Estimated by a model fitted to DFT

According to ML-HSE06, Ga on the Mo sublattice paired with H at an interstitial site at nearest-neighbour distance in 2H-MoS2 [P63/mmc] has a binding energy associated with Ga_Mo(-2) + H_i(0) → Ga_Mo–H_i(-2) of 1.45 eV.
At the ML-predicted HSE06 level, a nearest-neighbor pair of a Cu interstitial and In at a Ti site in rutile TiO2 [P42/mnm] shows a binding energy (positive if they attract) (In_Ti(-1) + Cu_i(+2) → In_Ti–Cu_i(+1)) of 0.22 eV.
According to ML-HSE06, the S-on-N substitution adjacent to one F atom in place of a host N atom in cubic BN has a Fermi-level-dependent binding energy at mid-gap of -0.85 eV.
According to ML-predicted HSE06, the Be_Ga substitutional defect as a nearest neighbour of Te on the As sublattice in zinc-blende GaAs [F-43m] has a complex binding energy, Be_Ga(-1) + Te_As(+1) → Be_Ga–Te_As(0) of 0.48 eV.
According to ML-estimated HSE06, Fe on Si's site next to P on Si's site in α-quartz SiO2 has a complex binding energy, Fe_Si(0) + P_Si(+1) → Fe_Si–P_Si(+1) of 0.31 eV.
At the estimated HSE06 level, Ca on In's site next to interstitial Cr in cubic In2O3 shows a neutral binding energy of 2.76 eV.
According to surrogate HSE06, Ca on Al's site next to a vacancy of Al in zinc-blende AlAs [F-43m] has a charge-neutral pair binding energy of 1.03 eV.
According to ML-predicted HSE06, an I_Te substitution beside Ga in place of one Cd atom in zinc-blende CdTe [F-43m] has a binding energy for all-neutral constituents of -0.13 eV.
At the surrogate HSE06 level, a nearest-neighbor pair of F at a P site and Cd substituting for In in zinc-blende InP shows a binding energy of the complex formed via Cd_In(-1) + F_P(0) → Cd_In–F_P(-1) of 0.46 eV.
According to ML-HSE06, Cu on C's site next to Sc on Si's site in 4H-SiC has a E_B (neutral) of 1.54 eV.
According to surrogate HSE06, a nearest-neighbor pair of an Y atom occupying a Ga site and S in place of one N atom in wurtzite GaN has an association energy for S_N(+1) + Y_Ga(0) → S_N–Y_Ga(+1) of -0.15 eV.
At the surrogate HSE06 level, a nitrogen atom at an interstitial site beside a Mg_C substitution in cubic diamond (C) shows a binding energy (positive if they attract) (Mg_C(-2) + N_i(0) → Mg_C–N_i(-2)) of 1.37 eV.
According to surrogate HSE06, a nearest-neighbor pair of Sn at an Al site and Cd replacing an Al atom in α-Al2O3 [R-3c] has a defect-pair binding energy for Cd_Al(-1) + Sn_Al(+1) → Cd_Al–Sn_Al(0) of 0.59 eV.
At the ML-predicted HSE06 level, a Na_Al substitution beside boron in place of one aluminum atom in wurtzite AlN shows a pair binding energy (B_Al(+1) + Na_Al(0) → B_Al–Na_Al(+1)) of 1 eV.
At the ML-predicted HSE06 level, Y on Ca's site next to a vacancy of F in fluorite CaF2 shows a Fermi-level-dependent binding energy at the conduction band's bottom of 0.09 eV.
At the surrogate HSE06 level, C on O's site next to Ga on Mg's site in rock-salt MgO shows a binding energy, neutral complex from neutral partners of 4 eV.
At the surrogate HSE06 level, substitutional Si on the Be site directly beside a single O vacancy in wurtzite BeO [P63mc] shows a stabilization energy of the pair in Si_Be(0) + v_O(-1) → Si_Be–v_O(-1) of 4.02 eV.
According to ML-estimated HSE06, Be on Zr's site next to interstitial H in monoclinic ZrO2 [P21/c] has a fixed-charge binding energy for Be_Zr(0) + H_i(+1) → Be_Zr–H_i(+1) of 0.97 eV.
According to ML-predicted HSE06, a single Cl atom replacing As adjacent to Na at an interstitial site in In0.5Ga0.5As, with In and Ga in alternate (001) planes (the real alloy is mostly random) has a binding energy with the Fermi level at mid-gap of -0.35 eV.
At the ML-predicted HSE06 level, the P_Ce-F_i complex in fluorite CeO2 shows a binding energy of the -2 complex of 0.6 eV.
At the ML-HSE06 level, the Pd_Si-V_Si pair in diamond cubic Si shows a binding energy in the neutral charge state of 2.36 eV.
At the surrogate HSE06 level, a nearest-neighbor pair of an extra, interstitial copper atom and interstitial copper in m-HfO2 shows a neutral complex dissociation energy of 1.31 eV.
At the ML-HSE06 level, silver on the boron site next to an extra, interstitial nickel atom in cubic BAs shows an energy lowering upon pairing, Ag_B(+1) + Ni_i(0) → Ag_B–Ni_i(+1) of 0.52 eV.
According to ML-predicted HSE06, the nearest-neighbour configuration of one B atom in place of a host Ge atom and Cr at an interstitial site in SiGe, ordered as zinc blende (the real alloy is random) has a binding energy (positive if they attract) (B_Ge(-1) + Cr_i(+1) → B_Ge–Cr_i(0)) of 0.51 eV.
According to ML-predicted HSE06, Cu on Zn's site next to Ti on Zn's site in wurtzite ZnO has a binding energy (Fermi level at the conduction band's bottom) of 0.6 eV.
According to surrogate HSE06, an extra, interstitial lithium atom beside a sulfur atom occupying an oxygen site in rutile SnO2 [P42/mnm] has a binding energy of the pair in charge state +1 of 0.1 eV.
According to estimated HSE06, the O monovacancy directly beside Fe at an interstitial site in Hf0.5Zr0.5O2 in hafnia's polar orthorhombic form, with Hf and Zr in alternate (001) planes has a pair binding energy at total charge +3 of 0.27 eV.
According to surrogate HSE06, the Cd_Hf-Sn_Hf pair in HfSiO4 [I41/amd] has a binding energy (Fermi level at the valence band's top) of 0 eV.
At the ML-predicted HSE06 level, K at an interstitial site paired with one P atom in place of a host Sb atom at nearest-neighbour distance in GaSb-I shows a binding energy (positive if they attract) (P_Sb(0) + K_i(+1) → P_Sb–K_i(+1)) of 0.01 eV.
At the ML-HSE06 level, a nearest-neighbor pair of a germanium atom occupying a zinc site and barium on the zinc site in zinc-blende ZnSe shows an equilibrium binding energy at the valence band's top of 0.2 eV.
According to ML-predicted HSE06, the nearest-neighbour pair of the H_i defect and the Na_i defect in rutile GeO2 has a neutral-state association energy of 0.08 eV.
According to ML-HSE06, F on O's site next to Se on O's site in β-Ga2O3 has a complex binding energy, F_O(+1) + Se_O(+4) → F_O–Se_O(+5) of -0.98 eV.